Learned estimates of DFT results for possibly hypothetical materials (not calculations).

compound	functional	remark	E_form [eV atom⁻¹]
Ga₂₁Ge₄₀Se₃₉ glass (at.%)	ML-r²SCAN+rVV10	a learned potential made the glass	-0.2
amorphous Mo44Ge30Hf26 oxide	ML-r²SCAN+rVV10	a learned potential made the glass	-2.5
(BaO)₀.₆₉(HfO₂)₀.₃₁ glass	ML-r²SCAN+rVV10	a learned potential made the glass	-3.3
amorphous Ni81Hf19 oxide	ML-r²SCAN+rVV10	a learned potential made the glass	-2.1
glassy Zr₆₈Ni₃₂ (at.%)	ML-r2SCAN	a learned potential made the glass	-0.2
amorphous Fe76B17Zn7	ML-r2SCAN	a learned potential made the glass	0.1
amorphous Ta69Ni18Cu13	ML-r2SCAN	a learned potential made the glass	0.1
amorphous Ni74B11Ti12Al3	ML-r2SCAN	a learned potential made the glass	-0.2
glassy Sn₆₁W₁₃Sb₂₆ (at.%)	ML-r²SCAN+rVV10	a learned potential made the glass	0.2
Al₀.₄₁Hf₀.₄₁Si₀.₁₈O₀.₇₁₈N₀.₇₁₈ glass	ML-r²SCAN+rVV10	a learned potential made the glass	-2.4
(ZrO₂)₀.₇₆₅(Nb₂O₅)₀.₁₅₄(La₂O₃)₀.₀₈ glass	ML-r²SCAN+rVV10	a learned potential made the glass	-3.5
amorphous Ga48Zn27La25 oxide	ML-r²SCAN+rVV10	a learned potential made the glass	-2.4
Si₀.₅W₀.₂₆Ti₀.₂₄O₁.₄₂₇N₀.₅₅₅ glass	ML-r²SCAN+rVV10	a learned potential made the glass	-2.3
Al₀.₅₉Si₀.₄₁O₁.₁₉₈N₀.₃₃₈ glass	ML-r²SCAN+rVV10	a learned potential made the glass	-2.6
(HfO₂)₀.₉₀₇(La₂O₃)₀.₀₇₇(Nb₂O₅)₀.₀₁₆ glass	ML-r²SCAN+rVV10	a learned potential made the glass	-3.7
W₈₈H₁₂ glass (at.%, mass density 2.144 g cm⁻³)	ML-r²SCAN+rVV10	a learned potential made the glass	0.5
(SiO₂)₀.₅₆(ZrO₂)₀.₂₃(GeO₂)₀.₂₁ glass	ML-r²SCAN+rVV10	a learned potential made the glass	-2.8
Si₀.₇₃Y₀.₂₇O₀.₇₄₆N₀.₇₄₆ glass	ML-r²SCAN+rVV10	a learned potential made the glass	-2.2
Si₉₀As₁₀ glass (at.%)	ML-r²SCAN+rVV10	a learned potential made the glass	0.2
amorphous P62Ba26Si12 oxide	ML-r²SCAN+rVV10	a learned potential made the glass	-2.7
Si₀.₈₁Al₀.₁₉O₀.₈₇₄N₀.₆₈₇ glass	ML-r²SCAN+rVV10	a learned potential made the glass	-2.1
amorphous Bi28Sb12Se54S6	ML-r²SCAN+rVV10	a learned potential made the glass	-0.3
amorphous Co62P22Ta16	ML-r2SCAN	a learned potential made the glass	-0.2
Ta₈₈H₁₂ glass (at.%, mass density 2.066 g cm⁻³)	ML-r²SCAN+rVV10	a learned potential made the glass	0.2
Si₀.₆₁Al₀.₃₉O₁.₅₂₃N₀.₁₈₈ glass	ML-r²SCAN+rVV10	a learned potential made the glass	-2.8
As₁₁Sb₄₆Te₁₂S₃₁ glass (at.%)	ML-r²SCAN+rVV10	a learned potential made the glass	0.0
(Ta₂O₅)₀.₂₉₅(Nb₂O₅)₀.₂₅₆(CaO)₀.₄₅ glass	ML-r²SCAN+rVV10	a learned potential made the glass	-3.1
P₀.₅₅Al₀.₂₅B₀.₁Mg₀.₁O₁.₇₉₇N₀.₁₃₅ glass	ML-r²SCAN+rVV10	a learned potential made the glass	-2.6
amorphous Si79Sr21 oxide	ML-r²SCAN+rVV10	a learned potential made the glass	-3.1
Ge₃₆Te₆Se₃₇S₂₁ glass (at.%)	ML-r²SCAN+rVV10	a learned potential made the glass	-0.2
glassy Co₉₁B₉ (at.%)	ML-r2SCAN	a learned potential made the glass	0.1
Si₀.₇₁B₀.₂₂La₀.₀₇O₁.₂₅₉N₀.₃₉₇ glass	ML-r²SCAN+rVV10	a learned potential made the glass	-2.4